{"compound": "In6CuIr5(112) surface", "space_group": "Immm", "method": "ML-r²SCAN", "E_vac − EF [eV]": 4.63}
{"compound": "Sc3ReSi3", "space_group": "Pnma", "method": "ML-r²SCAN", "G-modulus [GPa]": 81}